Bear in mind that In₂.₀₈₅S₂.₉Se₀.₁ (Fd-3m, #227) has an ML-estimated work function of 5.5 eV.
Bear in mind that PrGa₆ has an ML-estimated work function of 3.6 eV.
Bear in mind that Li₀.₉Sc₀.₁ has an ML-estimated work function of 2.3 eV.